Surrogate-model predictions

[ML-estimated DFT-HSE06] α-Al₂O₃ in R-3c, rhombohedral, calcium–manganese defect pair (Ca_Al–Mn_Al): binding energy (positive if they attract) (Ca_Al(-1) + Mn_Al(+1) → Ca_Al–Mn_Al(0)) = 0.8 eV